compound  method  remark  Φ$_{m}$,eff [eV]
crystalline Ti$_{3}$HfN$_{4}$ electrode on a-Al$_{2}$O$_{3}$  ML-r2SCAN  a learned potential made the glass; this method failed a lab check  3.27